Surrogate-model predictions

ML-estimated r²SCAN+rVV10 predicts that a P-6m2 MoC(10-11)/Pnma Ni2Ge(100) stack has a work of separation of 3.92 J/m².

ML-estimated r²SCAN+rVV10 gives a Fm-3m TiN(100)/I4/mcm V5Si3(101) stack a work of separation of 2.26 J/m².

ML-estimated r²SCAN+rVV10 predicts that Au(111) on an anti-CdI2-structured Ta2C(01−12) substrate (remark: this method has passed no lab check, and failed one on pairs that react) has a work of separation of 3.4 J/m².

ML-estimated r²SCAN+rVV10 predicts that I4/mmm VNi3(112) on R-3m Sr3V2O8(0001) (remark: this method failed a lab check: work of separation) has a work of separation of 1.34 J/m².

ML-estimated r²SCAN+rVV10 gives an Im-3m Li(100)/Fd-3m Si(100) stack (remark: this method failed a lab check: work of separation) a work of separation of 2.01 J/m².

ML-estimated r²SCAN+rVV10 gives a P-62m Pt2Ge(10-11)/Fddd RuAl2(111) stack (remark: this method failed a lab check: work of separation) a work of separation of 3.56 J/m².

ML-estimated r²SCAN+rVV10 gives an I4/mcm Zr2Ni(211)/I4/mmm In(110) stack a work of separation of 2.97 J/m².

ML-estimated r²SCAN+rVV10 gives a Cmc2_1 HfGeTe4(010)/I-42d CdSiAs2(110) stack a work of separation of 0.32 J/m².

ML-estimated r²SCAN+rVV10 predicts that a R-3m NaTlO2(10-14)/P4_2/mnm MgSb2O6(100) stack has a work of separation of 0.43 J/m².

ML-estimated r²SCAN+rVV10 predicts that a Fd-3m YIr2(110)/P6_3/mmc Cd(10-10) stack has a work of separation of 2.98 J/m².

ML-estimated r²SCAN+rVV10 gives a Pnma NiGe(101)/P4_2/mnm TiO2(110) stack (remark: this method failed a lab check: work of separation) a work of separation of 1.05 J/m².

ML-estimated r²SCAN+rVV10 gives a P4_2/mnm MgF2(101)/R-3 La4Ti3O12(0001) stack a work of separation of 0.91 J/m².